All results below come from a machine-learned surrogate that estimates what the named method would give; none is a calculation or measurement. Some random noise has been added.

Checked the estimated HSE06 pairwise binding energy for the first-neighbour pair formed by one Li atom in an interstitial position and Ag at a site normally held by Si in SiGe, ordered as zinc blende (the real alloy is random) (remark: all defects neutral) and got about 1.22 eV.
Here the relaxed separation energy per unit area for Sb(0001) on C-ended W2C(110) (ζ-Fe2N structure) with Cr impurities at 1.3e15 cm⁻² between them (remark: not checked against measurements) is given by estimated r2SCAN as about 2.26 J/m².
In the estimated HSE06 description of a single Te atom replacing S paired with substitutional Ba on the Mo site at nearest-neighbour distance in monolayer MoS2 (remark: all defects neutral), the pairwise binding energy is 0.6 eV.
Within estimated r2SCAN, the segregation energy for a single Sb atom replacing Si at the interface of SiGe(001) with an overlayer of Nb (remark: an idealized interface) comes to -1.1 eV.
The predicted neutral-pair binding energy (positive when the pair is more stable than its separate neutral parts) for the nearest-neighbour configuration of the Si-on-O substitution and Ga occupying one La site in La2O3 (P-3m1), using estimated HSE06, is 1.78 eV.
Q: What is the estimated r2SCAN best-site segregation energy for Be on a host lattice site at the interface of Mo3Si on Ge(111) (remark: an idealized interface)? A: about -0.6 eV.
If you need the association energy (energy released on pairing, with all species neutral) for the 1NN complex of the Co-on-Si substitution with N at a site normally held by Si in Si, estimated HSE06 gives 1.9 eV.
Checked the estimated HSE06 pairing energy (isolated neutral defects minus neutral pair, positive if bound) for the Cr_Ge substitutional defect in the first coordination shell of the In_Ge substitutional defect in SiGe, ordered as zinc blende (the real alloy is random) and got 0.3 eV.
Our estimated HSE06 estimate of the binding energy (energy released when two neutral defects form a neutral pair) for the Mo interstitial paired with F on a host lattice site at nearest-neighbour distance in Ge (Fd-3m) is about 2.0 eV.
